Machine-learning estimates for known or invented materials (not calculations):

ML-r²SCAN run on amorphous SiO2/HfO2 with a mixed-oxide dipole layer (75% Po, 25% Ho) (remark: a learned potential made the glass; this method failed a lab check; the HfO2 is largely crystalline) finished: V_t shift = -0.78 V
an ML model of a dielectric-dependent hybrid+SOC run on KNbO3/BaSnO3 on BaZrO3(001) (remark: this method failed a lab check) finished: ΔE_c (BaSnO3 relative to KNbO3) = -0.3 eV
ML-r²SCAN+rVV10 run on C [P63/mmc], dilute B on a lattice site (B_C) finished: solution energy referenced to the solute's elemental chemical potential = 1.0 eV
ML-r²SCAN run on Fe7Ge3(1 0 0) surface [C2/m] finished: energy of oxygen adsorption with the regularized-restored SCAN (r²SCAN) functional = -0.2 eV
ML-r²SCAN+U run on As2CaO6Si [P21/c], neutral O vacancy defect (Vac_O), O-rich finished: formation energy = 3.9 eV
an ML model of a dielectric-dependent hybrid+SOC run on SrSnO3/LaGa0.75Sc0.25O3 on BaSn0.75Ge0.25O3(001) (remark: this method failed a lab check) finished: ΔE_v (SrSnO3 relative to LaGa0.75Sc0.25O3) = -0.7 eV
ML-r²SCAN run on non-crystalline In-Sn-P-Sc-O (cation ratio In:Sn:P:Sc = 85:8:4:3) (remark: a learned potential made the glass) finished: static dielectric constant = 16
ML-r²SCAN run on Ta3Cu3Ni4Au2 [Pmmn] finished: predicted band-gap energy = 0.0 eV